Surrogate-model predictions

| compound | method | remark | result |
|---|---|---|---|
| orthorhombic Co2Si(100)/tetragonal ZnF2(100) stack | ML-r²SCAN+rVV10 | this method failed a lab check: work of separation | work of separation per unit area 1.19 J/m² |
| Pb(111) coating on YF3(001) (β-YF3 type) | ML-r²SCAN+rVV10 | this method failed a lab check: a work of adhesion's change between two substrates | interface separation energy 0.39 J/m² |
| P42/mnm RuO2(110) on P63/mmc Na3Sb(0001) | ML-r²SCAN+rVV10 | this method failed a lab check: work of separation | work of separation per unit area 1.39 J/m² |
| I4/mmm Sr2TiO4(110) on Pnma BaCO3(001) | ML-r²SCAN+rVV10 | - | work of separation per unit area 0.68 J/m² |